These notes report only estimates from a machine-learned model of what the named methods would give, not calculations or measurements. Some random noise has been added.

Next is the nearest-neighbour configuration of substitutional Bi on the W site and the Ti adatom in 1L-WS₂, where surrogate HSE puts the complex binding energy (sum of the two neutral formation energies minus that of the neutral pair) at 2.7 eV.
For a C–Si defect pair (C$_\text{O}$–Si$_\text{O}$) in rutile GeO$_2$, the pair binding energy (neutral pair from neutral constituents, positive if bound) at the surrogate HSE level of theory is about 2.1 eV.
Surrogate HSE puts the E_bind for neutral defects (> 0 is attractive) for the (Pt_Be + Tiᵢ) complex in bromellite (BeO) at 3.9 eV.
The table lists the surrogate HSE complex binding energy (isolated defects minus complex) for neutral defects for the complex formed by carbon on the silicon site and nitrogen on the oxygen site in ZrSiO4 (I4_1/amd, No. 141) as 0.6 eV.
If you need the binding energy of the complex for neutral defects (isolated defects minus complex) for the zirconium–sulfur complex (Zr_{i}–S_{i}) in cubic diamond (C), surrogate HSE gives about 5.30 eV.
The surrogate HSE pair binding energy for neutral defects (positive = bound) for Te on S's site next to interstitial Co in zinc-blende ZnS (F-43m) is 0.5 eV.
Surrogate HSE puts the binding energy (cost of moving the two defects far apart, all species neutral) for the nearest-neighbour configuration of Te substituting for S and the F-on-S substitution in 1L-MoS₂ at 0.14 eV.
For the neutral complex binding energy of a complex of an adsorbed Hf atom and the Ni adatom at nearest-neighbour separation in 1L-WSe₂, surrogate HSE yields about 2.16 eV.
